# Approximate values from a learned model for known or invented materials

According to ML-DFT-r2SCAN, Cu8SiSnAs4P8 (space group P4/nmm) has a ρ_0λ product of 25 ×10⁻¹⁶ Ω m². According to ML-r2SCAN shifted to the HSE06 gap + SOC, BiPt2Hf2KSb2 (space group P-1) has an estimated absorption threshold measured from the band-gap energy of 0.27 eV. According to ML-DFT-r2SCAN, Ni5O3 (space group Cmmm) has a reflectance at 550 nm of 47 %. At the ML-HSE06 + SOC level, the junction between ZnSe0.875S0.125 and ZnS0.125Se0.875 grown on GaAs(001) shows an estimated band gap E_g of ZnS0.125Se0.875 of 2.4 eV.